Approximate values from a learned model for materials that may not exist.

- rhombohedral Al2O3 (0001) on top of TeO2 (101), coincidence cell 2: ML-r²SCAN+rVV10 (remark: this method failed a lab check) work of separation 1.23 J/m2
- SrLu2Cu6 (P6/mmm): ML-r2SCAN bulk modulus K 76 GPa
- Rb2CaV2S6·8H2O (C2/c), (10-1) surface, from the bulk band edges: ML-HSE06 ionisation energy 5.99 eV
- C19H12ClN3O (P-1): ML-r²SCAN+rVV10 formation energy per atom 0.00 eV atom⁻¹
- AsLuO7ScY (Ima2), As self-interstitial: ML-DD-RSH-CAM (remark: further charges may be stable) (0/−) CTL above the VBM 4.76 eV
- Si2Ti (P6222), neutral Si-site vacancy, Si-rich: ML-r2SCAN defect formation enthalpy ΔHf 2.06 eV
- YZn3/4H-SiC (0001) interface: ML-r2SCAN interface energy per unit area 1.61 J/m2
- Mg9Mn4Ni3O16 (Pmmm): ML-r2SCAN static dielectric constant ε0 12.6
- La0.5Bi0.5InO3/KNbO3 heterostructure on a (001) BaSnO3 substrate: an ML model of a dielectric-dependent hybrid + spin-orbit coupling (remark: this method failed a lab check) conduction band step from the first layer to the second layer -1.67 eV
- Bi (R-3m), single niobium impurity atom: ML-r²SCAN+rVV10 dissolution energy from the elemental solute 2.59 eV
- AgP2 (C2/m): ML-HSE06 predicted band gap Eg 0.31 eV
- RuAl (100) on top of Gd2BiO2 (001): ML-r²SCAN+rVV10 (remark: this method failed a lab check) work of separation 3.96 J/m2
- AcBa3O9RuTe (P63mc): ML-HSE06 predicted band gap Eg 2.26 eV
- C15H10ClPO4W (P-1): ML-HSE06 predicted band gap Eg 3.57 eV
- AcK3O8P2 (Pmn21): ML-PBE0 electronic contribution to the dielectric constant 2.52
- AgMg2O6W (P1), (011) surface: ML-r2SCAN surface energy σ 0.92 J/m2
- MgMoN4Zr2 (I-4m2), (100) surface: ML-RPBE E_ads(N) from RPBE -0.02 eV
- C17H16BrNO (P21), (100) surface, from the bulk band edges: ML-r2SCAN ionisation energy 5.37 eV
- Y27.3Ta10.1O55N7.5 glass: ML-r2SCAN (remark: a learned potential made the glass) predicted electronic gap counting tail states 3.42 eV
- Al7ErN8 (Cm), Er-site vacancy: ML-HSE06 (remark: further charges may be stable; 4f levels left out) (0/−) CTL above the VBM 1.97 eV
- As2Ca2O8V (C2/c): ML-HSE06 electronic contribution to the dielectric constant 3.18
- Bi3CrSe6 (P21/m): ML-r²SCAN+rVV10 directionally averaged lattice thermal conductivity κl at 300 K for a monoisotopic composition (Peierls–Boltzmann equation, r2SCAN) 0.84 W/m·K
- ScHf3Se6 (P6322): ML-HSE06 predicted band gap Eg 0.00 eV
- Se4SrY2 (Cmcm): ML-HSE06 predicted band gap Eg 1.79 eV